Surrogate-model predictions

crystal, space group, case, method, remark, result
baddeleyite (ZrO2), -, (Na(Zr) + P(O)) complex, estimated hybrid DFT (HSE06), shallow levels aren't counted, E_CBM - E(−2/−4) 1.77 eV
wurtzite AlN, P63mc, Fe on Al's site next to Y on Al's site, estimated hybrid DFT (HSE06), -, binding energy of the complex (positive = bound) for Fermi energy at the valence band edge 0.12 eV
monoclinic HfO2, P21/c, (Re(Hf) + H(i)) complex, surrogate hybrid DFT (HSE06), -, binding energy of the complex (positive = bound) for Re(Hf)^{-2} + H(i)^{-1} ⇌ (Re(Hf)–H(i))^{-3} -0.19 eV
corundum (Al2O3), -, (Sn(Al) + Na(i)) complex, surrogate hybrid DFT (HSE06), -, binding energy of the complex (positive = bound) for Sn(Al)^{-1} + Na(i)^{-1} ⇌ (Sn(Al)–Na(i))^{-2} 1.19 eV
wurtzite GaN, P63mc, F on N's site next to Hf on Ga's site, ML-hybrid DFT (HSE06), shallow levels aren't counted, E(+3/+1) - E_VBM 1.89 eV
4H-SiC, P63mc, Nb on Si's site next to S on C's site, ML-predicted hybrid DFT (HSE06), -, binding energy of the complex (positive = bound) for neutral defects 1.93 eV
ZnO, -, (Y(Zn) + Y(Zn)) complex, surrogate hybrid DFT (HSE06), -, binding energy of the complex (positive = bound) for Y(Zn)^{+1} + Y(Zn)^{+1} ⇌ (Y(Zn)–Y(Zn))^{+2} -0.44 eV